Calculated results with some random noise added

Task: estimate the approximate hybrid DFT (HSE06) result for a vacant O site (Vac_O) in m-hafnium oxide.
Answer: double donor level (+1/+2) above E_v 2.98 eV

Task: estimate the approximate hybrid DFT (HSE06) result for As on a lattice site neighboring a native Si interstitial (As_Si–Si_i) in silicon (remark: As_Si–Si_i(0) has rearranged away from the named sites; As_Si–Si_i(-1) has rearranged away from the named sites).
Answer: acceptor level (-1/0) below E_c 0.56 eV

Q: What does approximate hybrid DFT (HSE06) give for As on a lattice site neighboring a monovacancy (As_C–Vac_C) in cubic diamond (carbon)?
A: The association energy (> 0 is attractive) for n-type limit, E_F = E_c is 10.27 eV.

Q: What does approximate hybrid DFT (HSE06) give for interstitial K (K_i) diffusion in cubic boron nitride (F-43m) (zinc-blende, 1+ charge state)?
A: The E_m (3D) is 1.77 eV.

Task: estimate the approximate hybrid DFT (HSE06) result for a N substitutional on O neighboring a vacant O site (N_O–Vac_O) in C-type yttrium oxide.
Answer: association energy (> 0 is attractive) for (N_O-Vac_O)^{-2} formed from N_O^{-1} + Vac_O^{-1} -0.13 eV

Q: What does approximate DFT (r2SCAN) give for interstitial H (H_i) diffusion in molybdenum?
A: The E_m (3D) is 0.42 eV.

Q: What does approximate hybrid DFT (HSE06) give for interstitial Ru (Ru_i) diffusion in cubic indium oxide (Ia-3) (bixbyite, 2+ charge state) (remark: At the highest saddle the closed shell isn't the lowest electronic state; If the spin changes on the way, to 2 unpaired electrons, the barrier in r2SCAN could be as low as 2.16 eV)?
A: The E_m (3D) is 2.97 eV.

Q: What does approximate DFT (r2SCAN) give for interstitial Zr (Zr_i) diffusion in hexagonal beryllium oxide (P6_3mc) (wurtzite, 4+ charge state) (remark: In r2SCAN a form with the displaced host atom further from the guest, or the host further rearranged, lies up to 0.1 eV below the lowest compact form)?
A: The E_m (3D) is 1.69 eV.

Q: What does approximate hybrid DFT (HSE06) give for a vacancy of O next to interstitial H in anatase TiO2 (I41/amd) (remark: the atom fills the vacancy)?
A: The association energy (> 0 is attractive) for (Vac_O-H_i)^{+1} formed from Vac_O^{+2} + H_i^{+1} + 2 e⁻ is 0.94 eV.

Task: estimate the approximate hybrid DFT (HSE06) result for a Ga substitutional on Hf neighboring H at an interstitial site (Ga_Hf–H_i) in monoclinic HZO (Pc) (an ordered alloy).
Answer: donor level (0/+1) above E_v 0.37 eV

Task: estimate the approximate hybrid DFT (HSE06) result for an In substitutional on Ga neighboring a S substitutional on O (In_Ga–S_O) in monoclinic gallium oxide (remark: In_Ga–S_O(+4) may not be converged; S_O(+4) may not be converged; the host may rearrange around S_O(+4)).
Answer: association energy (> 0 is attractive) for (In_Ga-S_O)^{+4} formed from In_Ga^{0} + S_O^{+4} -0.11 eV

Q: What does approximate hybrid DFT (HSE06) give for a vacant O site (Vac_O) in α-tin monoxide (P4/nmm)?
A: The transition level (0/+2) above E_v is 0.31 eV.

Q: What does approximate hybrid DFT (HSE06) give for a vacancy of O next to a vacancy of O in ZrSiO4 (I41/amd)?
A: The association energy (> 0 is attractive) for neutral defects is 0.24 eV.

Q: What does approximate hybrid DFT (HSE06) give for a B substitutional on C neighboring a Cl substitutional on C (B_C–Cl_C) in 4H-silicon carbide?
A: The association energy (> 0 is attractive) for (B_C-Cl_C)^{+1} formed from B_C^{-1} + Cl_C^{+2} is 1.18 eV.

Q: What does approximate hybrid DFT (HSE06) give for a vacant Mo site neighboring a vacant S site (Vac_Mo–Vac_S) in 2H-molybdenum disulfide (remark: a lower state of v_Mo–v_S(-1) may be missing)?
A: The acceptor ionization energy (-1/0) is 0.07 eV.

Q: What does approximate hybrid DFT (HSE06) give for an In substitutional on Sn neighboring an In substitutional on Sn (In_Sn–In_Sn) in cassiterite (tin dioxide)?
A: The association energy (> 0 is attractive) for (In_Sn-In_Sn)^{0} formed from In_Sn^{0} + In_Sn^{0} is 0.22 eV.

Q: What does approximate hybrid DFT (HSE06) give for a S substitutional on O neighboring Na at an interstitial site (S_O–Na_i) in alpha-quartz silica (P3_221) (remark: S_O–Na_i(+3) may not be converged; the host may rearrange around S_O–Na_i(+3); S_O(+2) may not be converged; the host may rearrange around S_O(+2))?
A: The association energy (> 0 is attractive) for (S_O-Na_i)^{+3} formed from S_O^{+2} + Na_i^{+1} is -1.57 eV.

Task: estimate the approximate hybrid DFT (HSE06) result for H at an interstitial site neighboring a native O interstitial (H_i–O_i) in monoclinic zirconia (P2_1/c).
Answer: association energy (> 0 is attractive) for neutral defects 2.43 eV

Task: estimate the approximate hybrid DFT (HSE06) result for a Ga substitutional on Si neighboring a P substitutional on Si (Ga_Si–P_Si) in zinc-blende SiGe (an ordered alloy) (remark: Ga_Si–P_Si(0) can rearrange into a lower defect; P_Si(+1) can rearrange into a lower defect).
Answer: association energy (> 0 is attractive) for E_F = E_v + E_g/2 0.08 eV

Task: estimate the approximate hybrid DFT (HSE06) result for an Al substitutional on Ti neighboring a Nb substitutional on Ti (Al_Ti–Nb_Ti) in tetragonal strontium titanate (I4/mcm) (remark: sensitive to the host's soft mode; the perfect host can distort, which the reference lacks).
Answer: association energy (> 0 is attractive) for neutral defects 3.13 eV

Task: estimate the approximate DFT (r2SCAN) result for interstitial Zr (Zr_i) diffusion in gallium nitride (4+ charge state) (remark: In r2SCAN a form with the displaced host atom further from the guest, or the host further rearranged, lies up to 0.2 eV below the lowest compact form).
Answer: migration energy barrier E_m parallel to the (0 0 1) plane 1.08 eV

Task: estimate the approximate hybrid DFT (HSE06) result for a Cd substitutional on Ga neighboring a vacant Ga site (Cd_Ga–Vac_Ga) in gallium phosphide (remark: Cd_Ga–v_Ga can rearrange into a lower defect; v_Ga can rearrange into a lower defect).
Answer: association energy (> 0 is attractive) for (Cd_Ga-Vac_Ga)^{-2} formed from Cd_Ga^{-1} + Vac_Ga^{-1} 0.05 eV

Task: estimate the approximate hybrid DFT (HSE06) result for Hf on Al's site next to O on N's site in wurtzite AlN (P63mc).
Answer: double acceptor level (-2/-1) above E_v 5.68 eV

Task: estimate the approximate DFT (r2SCAN) result for Ru migration by the interstitial mechanism in Y3Al5O12 (Ia-3d) (garnet, charge +1, unpaired electrons: 1).
Answer: migration barrier height along [1 1 1] 0.97 eV

Task: estimate the approximate hybrid DFT (HSE06) result for Cl on S's site next to interstitial H in zinc-blende ZnS (F-43m).
Answer: association energy (> 0 is attractive) for (Cl_S-H_i)^{0} formed from Cl_S^{+1} + H_i^{-1} 0.66 eV

Q: What does approximate hybrid DFT (HSE06) give for interstitial Ni (Ni_i) diffusion in cubic cuprous oxide (Pn-3m) (cuprite, neutral charge state) (remark: At the highest saddle the closed shell isn't the lowest electronic state)?
A: The E_m (3D) is 0.84 eV.

Task: estimate the approximate hybrid DFT (HSE06) result for a P substitutional on Ge neighboring a vacant Ge site (P_Ge–Vac_Ge) in alpha-quartz germanium dioxide (remark: the host may rearrange around P_Ge–v_Ge(+1); the host may rearrange around P_Ge–v_Ge(0); P_Ge–v_Ge can rearrange into a lower defect).
Answer: donor ionization energy (0/+1) 2.56 eV

Task: estimate the approximate hybrid DFT (HSE06) result for a F substitutional on O neighboring a Hf substitutional on Al (F_O–Hf_Al) in theta-alumina.
Answer: acceptor ionization energy (-1/0) 5.33 eV

Task: estimate the approximate hybrid DFT (HSE06) result for a Zr substitutional on Sc neighboring a Zr substitutional on Sc (Zr_Sc–Zr_Sc) in cubic scandium oxide (Ia-3).
Answer: association energy (> 0 is attractive) for (Zr_Sc-Zr_Sc)^{-1} formed from Zr_Sc^{-1} + Zr_Sc^{0} 0.09 eV

Task: estimate the approximate hybrid DFT (HSE06) result for Hf on La's site next to Sr on La's site in hexagonal La2O3 (P-3m1).
Answer: acceptor ionization energy (-1/0) 4.85 eV

Q: What does approximate hybrid DFT (HSE06) give for interstitial Br (Br_i) diffusion in rhombohedral lithium tantalate (R3c) (rhombohedral, 1- charge state) (remark: In r2SCAN another form that isn't compact lies up to 0.5 eV below the one that the barrier counts from; The lowest form's or the saddle's largest moves, in the smaller cell and then in HSE06, add up to over 0.8 Å, so HSE06's value is less sure)?
A: The E_m (3D) is 1.46 eV.

Q: What does approximate hybrid DFT (HSE06) give for interstitial Mo (Mo_i) diffusion in tetragonal hafnium silicate (I4_1/amd) (zircon-type, 2+ charge state, unpaired electrons: 2)?
A: The migration barrier height along [0 0 1] is 1.05 eV.